Machine-learning estimates, not calculations

ML-estimated HSE predicts that Al on Si's site next to B on Ge's site in zinc-blende SiGe (F-43m) (an ordered alloy) has an E_bind for Al_Si (q = -1) + B_Ge (q = -1) ⇌ (Al_Si-B_Ge) (q = -2) (positive if bound) of -0.31 eV.
ML-predicted HSE predicts that a Sn-site vacancy adjacent to a Cl substitutional on O (VSn–ClO) in α-tin monoxide has an E_bind for EF at midgap (positive if bound) of 1.33 eV.
estimated HSE gives Al on Zn's site next to interstitial N in wurtzite ZnO (P63mc) an E_bind for neutral pair from neutral constituents (positive if bound) of 1.77 eV.
ML-predicted HSE gives Cu at an interstitial site adjacent to a Mo substitutional on Ga (Cu_i–Mo_Ga) in gallium arsenide (GaAs) an E_bind for Mo_Ga (q = 0) + Cu_i (q = +1) ⇌ (Mo_Ga-Cu_i) (q = +1) (positive if bound) of 0.37 eV.